cubic NbPtAl (space group F-43m) by ML-DFT (r2SCAN) -> below-bandgap Fresnel reflectance 0.443
Y6TeO12 (space group R-3) by ML-hybrid DFT (HSE06) -> below-bandgap Fresnel reflectance 0.100
triclinic C6H10N4O8S2Mg (space group P-1) by ML-r2SCAN and r2SCAN+rVV10 -> below-bandgap Fresnel reflectance 0.0555
orthorhombic La3NbO7 (space group C2221) by ML-hybrid DFT (HSE06) -> below-bandgap Fresnel reflectance 0.120
hexagonal CoBr2 (space group P63mc) by ML-hybrid DFT (HSE06) -> below-bandgap Fresnel reflectance 0.111
monoclinic CsAuBr4 (space group C2/c) by ML-r2SCAN and r2SCAN+rVV10 -> below-bandgap Fresnel reflectance 0.113
orthorhombic Mn(SeO2)2(AsF6)2 (space group Fdd2) by ML-hybrid DFT (HSE06) -> below-bandgap Fresnel reflectance 0.0380
orthorhombic CaO2 (space group Pbca) by ML-r2SCAN and HSE06 -> below-bandgap Fresnel reflectance 0.072
monoclinic Cs3In(PO4)2 (space group C2/m) by ML-hybrid DFT (HSE06) -> below-bandgap Fresnel reflectance 0.0596
trigonal Mg2Cr6Te3I16 (space group P3m1) by ML-hybrid DFT (HSE06) -> below-bandgap Fresnel reflectance 0.184
triclinic Rb2U3O8(IO3)4 (space group P-1) by ML-r2SCAN and HSE06 -> below-bandgap Fresnel reflectance 0.085
orthorhombic Ba14Mg12As7P8N7 (space group Cmc21) by ML-DFT (r2SCAN) -> below-bandgap Fresnel reflectance 0.234